# Learned estimates of DFT results for known or invented materials (not calculations)

Task: estimate the ML-r²SCAN+rVV10 result for amorphous Sb<sub>21</sub>S<sub>69</sub>Se<sub>10</sub> (remark: a learned potential made the glass).
Answer: per-atom formation energy -0.02 eV atom⁻¹

Q: What does ML-r²SCAN+U give for the (10-12) surface of FeHoTeO6 (space group P-31c)?
A: The surface energy per unit area is 1.22 J m-2.

Task: estimate the ML-DFT-HSE06 result for triclinic Zr<sub>12</sub>Ag<sub>2</sub>O<sub>25</sub> (space group P1).
Answer: static k value 22.1

Q: What does ML-r²SCAN with hybrid band edges give for an amorphous Nb<sub>2</sub>Sn<sub>2</sub>O<sub>7</sub>/4H-SiC gate stack (remark: a learned potential made the glass; this method failed a lab check)?
A: The conduction band offset (Nb<sub>2</sub>Sn<sub>2</sub>O<sub>7</sub> minus 4H-SiC) is -0.54 eV.

Task: estimate the ML-DFT-HSE06 result for a Mg-site vacancy (V<sub>Mg</sub>) in orthorhombic MgRb<sub>2</sub>CsCl<sub>5</sub> (space group Immm) (remark: further charges may be stable).
Answer: (0/-) level relative to the valence band maximum 1.55 eV

Task: estimate the ML-DFT-r2SCAN result for CaZn2O3 (space group Cc) (temperature: 300).
Answer: average lattice thermal conductivity κ<sub>L</sub> at 300 K without isotope scattering (Boltzmann transport equation, r2SCAN) 7.0 W/mK

Task: estimate the ML-HSE06 + spin-orbit coupling result for In0.1875Ga0.8125N/AlN on GaN(0001) (remark: this method failed a lab check).
Answer: valence band offset ΔE<sub>v</sub> (positive if lower in AlN) 0.76 eV

Task: estimate the ML-r²SCAN+D4 result for Y2MoO5(O2) (space group P-1).
Answer: static k value 13.0

Task: estimate the ML-r²SCAN+U result for the (100) surface of Li4MoO5 (space group C2/c) (from the bulk band edges).
Answer: ionization potential 5.82 eV

Q: What does ML-r²SCAN+rVV10 give for amorphous Si77Mg23 oxynitride with 44% N (remark: a learned potential made the glass)?
A: The tensile modulus is 147 GPa.

Task: estimate the ML-DFT-r2SCAN result for a film of NiB on AlGaN<sub>2</sub>(000-1).
Answer: interface energy per unit area 1.54 J m-2

Task: estimate the ML-DFT-r2SCAN result for a single Tm ↔ Mg site swap in tetragonal MgTm<sub>2</sub> (space group I4/mcm) (charge: 0).
Answer: antisite pair formation energy (nearby sites) 0.94 eV

Q: What does ML-r²SCAN+rVV10 give for orthorhombic In<sub>4</sub>Ba<sub>5</sub>Te<sub>4</sub>Se<sub>7</sub> (space group Imm2)?
A: The hole eff. mass is 0.92 m0.

Q: What does ML-DFT-r2SCAN give for the (110) surface of RuPt8 (space group I4/mmm)?
A: The WF is 5.60 eV.

Q: What does ML-DFT-r2SCAN give for monoclinic SnBaGe<sub>3</sub>O<sub>9</sub> (space group P2<sub>1</sub>)?
A: The hole eff. mass is 7.3 m0.

Task: estimate the ML-r²SCAN+rVV10 result for the (100) surface of Ba2SiTe4 (space group P21/m).
Answer: surface energy per unit area 0.34 J m-2